ML estimates for possibly hypothetical materials

Within ML-r²SCAN, GeF2 in C2/c is found to have a low-frequency dielectric constant of 15.9.
Ir5Sr6O15 in R32 was studied in ML-r²SCAN, where its low-frequency dielectric constant equals 18.0.
Within ML-r²SCAN, CuSb3P6O24 in R3 is found to have a low-frequency dielectric constant of 8.0.
Within ML-r²SCAN and HSE06, Li3BaFeN3 in R-3 is found to have a low-frequency dielectric constant of 16.0.
MoNiH8S5N2O4 in C2/m was studied in ML-r²SCAN+U and HSE06, where its low-frequency dielectric constant equals 7.2.
MoMn2F7 in C2 was studied in ML-r²SCAN and HSE06, where its low-frequency dielectric constant equals 6.8.
Within ML-r²SCAN and r²SCAN+rVV10, SnCl2 in Pnma is found to have a low-frequency dielectric constant of 44.8.
LaRbO2 in I4_1/amd was studied in ML-r²SCAN, where its low-frequency dielectric constant equals 21.7.